Estimates, from a fitted model

Columns: ML-estimated formation energy [eV/atom]; ML-estimated volume modulus [GPa]; ML-estimated volume per atom [Å^3]; ML-estimated highest phonon frequency [wavenumbers]; ML-estimated thermal conductivity k [W/m·K]
FeCrS3 is -0.71 62 17.5 389 3.90
barium digermanate is -2.37 90 14.1 935 2.95
diiron triselenide is -0.35 34 18.2 276 3.04
KVTiO₅ is -2.77 71 14.3 982 2.37
HoLuO3 is -3.90 160 13.7 630 3.21
Pt₇Ge is -0.14 260 14.9 198 14.0
Na₂TiPF₁₁ is -3.13 20 14.1 857 1.51
Zr0.95Ti0.05O2 is -3.76 180 11.4 751 4.78
Sm₄Re₂Se is -0.56 76 25 209 1.24
Tl₂PdCl₆ (space group No. 225) is -0.86 18 26 352 0.78
CoIn is -0.03 120 15.6 225 25.4
K₂GdTa₅O₁₅ (space group No. 127) is -3.14 140 13.4 936 2.04
CaTi3 (space group Pm-3m) is 0.07 63 22 263 15.9
Cs₂Tl₂O₄ is -1.13 74 18.9 471 1.71
YTlCl₄ is -2.11 22 30 252 0.76
Al₄SiO₄ is -2.48 110 13.7 804 7.2
Li5W2NO7 is -2.18 57 11.5 1009 2.01
H6O(SO4)2 is -1.22 17 10.2 3438 1.68
NiCS₃ is -0.22 37 16.6 1184 4.72
SnTe₁₀As₆ is -0.09 36 29 190 0.85
LuMn₅ is -0.12 100 15.0 281 5.8
Cr₂Co₃N₄ is -0.38 210 9.3 670 9.5
BaAs₁₀ is -0.26 28 25 272 1.18
Ca₃Zn₆Ge₆N₁₄ is -0.52 140 12.5 828 6.1